1. amorphous ZnO-Ga2O3-SnO2-In2O3 (23 mol% Ga2O3, 17.1 mol% SnO2 and 8.6 mol% In2O3, balance ZnO): ML-r2SCAN+rVV10 (remark: a learned potential made the glass) modulus of elasticity 107 GPa
2. LaAsO4 [I41/a]: ML-PBE0 ΔE_f -2.50 eV atom⁻¹
3. Ho10S6O9 [C2/m], (40-1) surface plane: ML-r2SCAN meta-GGA γ_surf 0.83 J m-2
4. MnGe [P213], Ge and Mn on each other's sites, charge: 0: ML-r2SCAN meta-GGA total energy change on exchanging the positions of two nearby atoms 1.68 eV
5. β-barium hydroxide, (11-1) surface plane: ML-r2SCAN meta-GGA γ_surf 0.42 J m-2
6. Ti2(SO4)(OH)6 [C2/c], (11-1) surface: ML-r2SCAN meta-GGA γ_surf 0.46 J m-2
7. β-Ga2O3/β-AlGaO3 on β-Al0.5In0.5GaO3(010): an ML model of a dielectric-dependent hybrid + SOC (remark: this method failed a lab check) band offset CBM(β-AlGaO3) − CBM(β-Ga2O3) 1.00 eV
8. Ag2InSbS4 [Pmn21], (110) surface plane: ML-r2SCAN meta-GGA γ_surf 0.23 J m-2
9. TiNbSiPO8 [Pm]: ML-r2SCAN, with HSE06's ε∞ ε_s 10.3
10. HfAlCr4S8 [F-43m]: ML-r2SCAN meta-GGA B_0 88 GPa
11. C15H12Cl2O6 [P-1]: ML-r2SCAN+rVV10 effective mass of a hole (m*_h) 9.5 m₀
12. Co(HSeO4)2 [P21/c], (011) surface plane: ML-DFT (PBEsol) ionization potential 7.10 eV